Estimated by a model fitted to DFT

{"compound": "ZnIn2Se4(100) grown on Si3Ge(110) [diamond structure (100)]", "method": "surrogate r2SCAN+rVV10", "work of separation W_sep [J/m²]": 1.2}
{"compound": "Fm-3m LaH2(110) on P-62m Pt2Ge(10-10)", "method": "surrogate r2SCAN+rVV10", "work of separation W_sep [J/m²]": 2.5}
{"compound": "Fm-3m Ag(110) on R3c Ag3AsS3(11-20)", "method": "surrogate r2SCAN+rVV10", "remark": "this method failed a lab check: work of separation", "work of separation W_sep [J/m²]": 1.3}
{"compound": "bcc W(100) grown on BAsO4(100)", "method": "surrogate r2SCAN+rVV10", "remark": "this method failed a lab check: work of separation", "work of separation W_sep [J/m²]": 3.2}
{"compound": "Pbam Ru5Si3(110) on Fm-3m ScAs(100)", "method": "surrogate r2SCAN+rVV10", "work of separation W_sep [J/m²]": 2.9}
{"compound": "Fm-3m Pt(111) on C2/m HgCdO2(010)", "method": "surrogate r2SCAN+rVV10", "remark": "this method failed a lab check: work of separation", "work of separation W_sep [J/m²]": 1.4}
{"compound": "V2C(010) grown on Ti3InN(111)", "method": "surrogate r2SCAN+rVV10", "work of separation W_sep [J/m²]": 4.4}
{"compound": "ErMg(110) grown on PtIn2(110)", "method": "surrogate r2SCAN+rVV10", "work of separation W_sep [J/m²]": 2.6}
{"compound": "Ta6S(10-1) grown on LiTl(110)", "method": "surrogate r2SCAN+rVV10", "work of separation W_sep [J/m²]": 1.8}
{"compound": "HgIn(10-14) grown on AcOCl(001)", "method": "surrogate r2SCAN+rVV10", "remark": "this method failed a lab check: work of separation", "work of separation W_sep [J/m²]": 0.3}
{"compound": "Pmmn Ag3Sn(001) on P42/mmc PtS(110)", "method": "surrogate r2SCAN+rVV10", "remark": "this method failed a lab check: work of separation", "work of separation W_sep [J/m²]": 1.7}
{"compound": "LiI(110) grown on NiFe2O4(100) [spinel (110)]", "method": "surrogate r2SCAN+rVV10", "work of separation W_sep [J/m²]": 1.1}